These calculated values have been blurred a little, so none is exact

Compound & Space group & System & Theory & Remark & Result \\
\hline
β-Ga2O3 & - & F on O's site next to Ge on Ga's site & approximate HSE06 & - & binding energy with the Fermi level at the host's own trapped hole's level -1.11 eV \\
wurtzite GaN & P63mc & single Al atom replacing Ga directly beside Ca occupying one Ga site & approximate HSE06 & - & complex binding energy with E_F at the valence band's top -0.04 eV \\
zinc-blende SiGe & - & complex of substitutional B on the Ge sublattice and Sn in place of one Ge atom, an ordered alloy & approximate HSE06 & B_Ge–Sn_Ge(-1) can rearrange into a lower defect; Sn_Ge(0) can rearrange into a lower defect & binding energy of the -1 complex -0.04 eV \\
4H-SiC & - & Be_Si-Ge_Si complex & approximate HSE06 & - & pair binding energy (Be_Si(-1) + Ge_Si(0) → Be_Si–Ge_Si(-1)) -0.32 eV \\
HfO2 & Pca21 & substitutional F on the O site and the La-on-Hf substitution side by side & approximate HSE06 & - & fixed-charge binding energy for F_O(+1) + La_Hf(-1) → F_O–La_Hf(0) 0.11 eV \\
silicon & - & N_i defect and the N_Si substitutional defect side by side & approximate HSE06 & - & binding energy (positive if they attract) (between neutral defects) 2.21 eV \\
alpha-quartz GeO2 & - & complex of substitutional Y on the Ge site and Y at a site normally held by Ge at nearest-neighbour separation & approximate HSE06 & Y_Ge–Y_Ge(-2) has rearranged away from the named sites; Y_Ge can rearrange into a lower defect & energy lowering upon pairing, Y_Ge(-1) + Y_Ge(-1) → Y_Ge–Y_Ge(-2) 0.21 eV \\
diamond & - & Si occupying one C site and one Al atom in place of a host C atom on neighbouring sites & approximate HSE06 & - & binding energy for Al_C(-1) + Si_C(0) → Al_C–Si_C(-1) -3.55 eV \\
wurtzite ZnO & P63mc & Mg_Zn substitutional defect as a nearest neighbour of the Li_Zn substitutional defect & approximate HSE06 & Li_Zn probably holds its hole too weakly here & equilibrium binding energy at mid-gap 0.2 eV \\
alpha-quartz SiO2 & - & fluorine at an oxygen site next to magnesium in place of one silicon atom & approximate HSE06 & - & equilibrium binding energy at mid-gap 4.07 eV \\
CaF2 & Fm-3m & La on the Ca sublattice and La on the Ca sublattice side by side & approximate HSE06 & the host may rearrange around La_Ca–La_Ca(-2); the host may rearrange around La_Ca(-1) & energy lowering upon pairing, La_Ca(-1) + La_Ca(-1) → La_Ca–La_Ca(-2) 0.67 eV \\
zinc-blende InP & F-43m & C on the P sublattice and Sn on the In sublattice side by side & approximate HSE06 & - & binding energy at E_F = mid-gap 0.43 eV \\
zinc-blende GaAs & - & Se_As substitutional defect and Be at a site normally held by Ga on neighbouring sites & approximate HSE06 & - & fixed-charge binding energy for Be_Ga(-1) + Se_As(+1) → Be_Ga–Se_As(0) -0.09 eV \\
rutile TiO2 & - & vacancy of O next to a vacancy of O & approximate HSE06 & sensitive to the host's soft mode & association energy for v_O(0) + v_O(0) → v_O–v_O(0) 0.02 eV \\
HfZrO4 & Pc & Al_Zr-V_O complex, an ordered alloy & approximate HSE06 & - & binding energy evaluated at the conduction band's bottom -0.51 eV \\
zircon-type ZrSiO4 & - & nearest-neighbour configuration of F at a site normally held by O and H at an interstitial site & approximate HSE06 & - & binding energy associated with F_O(0) + H_i(-1) → F_O–H_i(-1) 0.87 eV \\